Machine-learning estimates, not calculations

surrogate r2SCAN+rVV10 predicts that I4/mcm CoSn2(101) on Pnnm CaCl2(010) (remark: this method failed a lab check: work of separation) has a work of separation per unit area of 0.27 J/m².
surrogate r2SCAN+rVV10 gives FePt (100) deposited on Th3N4 (0001) (remark: this method failed a lab check: work of separation) a work of separation per unit area of 2.52 J/m².
surrogate r2SCAN+rVV10 gives I4/mmm Ca4Sb2O(001) on R-3c GaF3(10-14) a work of separation per unit area of 1.11 J/m².
surrogate r2SCAN+rVV10 predicts that Ni2In3 (01-11) deposited on BaNiF6 (11-20) (remark: this method failed a lab check: work of separation) has a work of separation per unit area of 1.86 J/m².